ML estimates for materials that may not exist:

crystal	space group	system	theory	remark	result
Mg2ZnP2	P3m1, #156	Fe replacing Mg	ML-r²SCAN+rVV10 with HSE06 band edges	further charges may be stable	trap level E_t − E_v (+/0) 0.42 eV
(11-21)-oriented Ti3Ni2In3 surface	P-62m, #189	-	ML-r2SCAN meta-GGA	-	specific surface energy 1.55 J/m2